At the ML-DFT-r2SCAN level, Ba3Rh4Ge16 in I4/mmm shows a C66 of 31.3 GPa.
At the ML-DFT-r2SCAN level, calcium niobium oxide (Ca₅Nb₅O₁₇) in Pnnm shows a C66 of 61.1 GPa.
At the ML-DFT-r2SCAN level, La₄Ge₅Si₂ in P2/m shows a C66 of 48.3 GPa.
At the ML-r2SCAN+rVV10 level, potassium lithium cerium selenide (KLi₃Ce₈Se₁₂) in C2/m shows a C66 of 30.4 GPa.
At the ML-r2SCAN+U level, Fe3SnCO5 in C2/m shows a C66 of 36.6 GPa.
At the ML-DFT-r2SCAN level, Sc8Rh2Se3S3 in P1 shows a C66 of 49.1 GPa.
According to ML-DFT-r2SCAN, intermetallic Sr₂Fe₃Cu₁₀Ag in C2/m has a C66 of 36.2 GPa.
At the ML-DFT-r2SCAN level, MgB₁₂N₂ in C2/c shows a C66 of 189.6 GPa.
At the ML-DFT-r2SCAN level, ScMn2Ga2Ir4Pd in P4/mmm shows a C66 of 77.3 GPa.
According to ML-DFT-r2SCAN, intermetallic BiRhSn₂ in Cmcm has a C66 of 31.2 GPa.
At the ML-DFT-r2SCAN level, SrLa3Co8Bi8 in P4/mmm shows a C66 of 38.9 GPa.
According to ML-r2SCAN+rVV10 and r2SCAN, BaCaZnP2 in Cmc21 has a C66 of 49.0 GPa.
At the ML-DFT-r2SCAN level, La2TiIr4Sc3 in P-4m2 shows a C66 of 41.6 GPa.
At the ML-DFT-r2SCAN level, intermetallic MnAgAu₆ in Amm2 shows a C66 of 26.6 GPa.
At the ML-r2SCAN+rVV10 level, scandium thallium silver bromide (Sc₂Tl₃Ag₅Br₂₀) in Pnna shows a C66 of 8.8 GPa.
At the ML-DFT-r2SCAN level, K6Zn4Te3Se4 in P-1 shows a C66 of 13.0 GPa.